# ML estimates for real and hypothetical materials (not calculations)

We ran ML-r2SCAN with HSE06 band edges on a V_Ga center in hexagonal Fe1 Ga1 Gd3 S7 (P6_3) (remark: further charges may be stable) and found that its E(0/-1) - E_VBM is 0.74 eV.
We ran ML-r2SCAN+rVV10 on triclinic Cl4 I1 Li1 O4 W2 (P-1) and found that its estimated band-gap energy is 0.91 eV.